ML estimates for possibly hypothetical materials (not simulated directly).

formula; space group; case; theory; remark; result
InAl₂Se₂S₂; I4/m; -; ML-r2SCAN; -; incompressibility 24.9 GPa
Pr₃Ge₃Se₈IBr₂; C2/c; -; ML-r2SCAN; -; static dielectric constant 14.0
GaTiAsO6; Cm; interstitial O, in the growth that favours it most; ML-r²SCAN with HSE06 band edges; further charges may be stable; formation energy for EF in the middle of the band gap 3.49 eV
amorphous Ga₀.₅₇Mg₀.₃₆Ta₀.₀₇O₀.₉₇₇N₀.₂₇₅; -; -; ML-r2SCAN; a learned potential made the glass; predicted energy gap including band tails 2.70 eV
amorphous Hf₀.₈₄Si₀.₁Zr₀.₀₆O₀.₈N₀.₈; -; -; ML-r2SCAN; a learned potential made the glass; total dielectric constant (electronic + ionic) 23.4
NiRh₂Ti; P4/mmm; -; ML-r2SCAN; -; plasma frequency 5.15 eV
Sn₃As₉S₁₂O₄; C2/m; -; ML-r2SCAN; -; incompressibility 14.6 GPa
YInO₃–NaSbO₃ heterointerface grown on La₀.₅Bi₀.₅AlO₃(001); -; -; an ML model of a dielectric-dependent hybrid+SOC; this method failed a lab check; CBO (second layer − the first layer) -2.32 eV
Na₂MoO₄ (sodium molybdate); R-3; (21-31) face, from the bulk band edges; ML-r2SCAN; -; ionization potential (IP) 6.94 eV
TiSc₄ThN₅; C2/m; -; ML-r2SCAN; -; modulus of rigidity (G) 118 GPa
amorphous Ta0.6Zr0.4O2.3 on monolayer WS2; -; -; ML-r²SCAN with hybrid band edges; "a learned potential made the glass; this method failed a lab check"; CBO (insulator − the semiconductor) 0.90 eV
amorphous (ZrO₂)₀.₈₁(K₂O)₀.₁₉; -; -; ML-r²SCAN+rVV10; a learned potential made the glass; formation energy -3.36 eV atom⁻¹